Surrogate-model predictions

Within ML-predicted r2SCAN+rVV10, cubic V3Sb (111) with a cubic HfRu (111) overlayer is found to have a work of separation per unit area of 4.65 J/m^2.
Within ML-predicted r2SCAN+rVV10, Pm-3m ScPt(110) on P42/mnm MgH2(110) (remark: this method failed a lab check: work of separation) is found to have a work of separation per unit area of 1.51 J/m^2.